Estimated by a model fitted to DFT

At the ML-estimated hybrid DFT (HSE06) level, the C_i–S_O pair in monoclinic hafnium dioxide (#14) (remark: shallow levels aren't counted) shows a transition level above valence band (+6/+4) of 1.05 eV. At the ML-predicted hybrid DFT (HSE06) level, Hf on Zn's site next to Si on Zn's site in InGaZnO4 (P2/m) (an ordered alloy) (remark: shallow levels aren't counted) shows a transition level above valence band (+4/+2) of 2.88 eV. According to ML-hybrid DFT (HSE06), I interstitial migration in bixbyite indium sesquioxide (#206) (1- charge state) has a migration barrier of 1.63 eV. According to ML-estimated hybrid DFT (HSE06), the Na_i–As_O pair in cuprite dicopper oxide has a binding energy (positive if they attract) (As_O(0) + Na_i(+1) → As_O–Na_i(+1)) of 0.36 eV.